Estimates from a network trained on simulations for possibly hypothetical materials.

- LaH2/Ge (001): ML-r2SCAN with HSE06 band edges (remark: this method failed a lab check) electron barrier 0.27 eV
- ZrC (100)/1L-Bi2Te3: ML-r2SCAN+rVV10 unrelaxed work of separation 0.51 J/m²
- a-Si-Ba-B-O (cation ratio Si:Ba:B = 61:23:16): ML-r2SCAN+rVV10 (remark: a learned potential made the glass) density 3.17 g/cm³
- Sc3 Si1 in P42/n, No. 86, paired Si-on-Sc and Sc-on-Si antisites, charge: 0: ML-DFT-r2SCAN energy to exchange two nearby atoms 3.14 eV
- (310) Mn1 N2 O4 surface in Pm-3n, No. 223, from the bulk band edges: ML-r2SCAN+rVV10 ionization potential 6.53 eV
- Ag2 Hf1 Se3 in Cmce, No. 64: ML-DFT-r2SCAN mean electron mass 0.81 electron masses
- Co2 Ni1 Te4 in Fd-3m, No. 227: ML-DFT-r2SCAN plasma frequency 2.69 eV
- junction between Ga0.125Al0.875N and Al0.9375In0.0625N on GaN(0001): ML-HSE06 + spin-orbit coupling (remark: this method failed a lab check) hole barrier from the first layer into the second 0.06 eV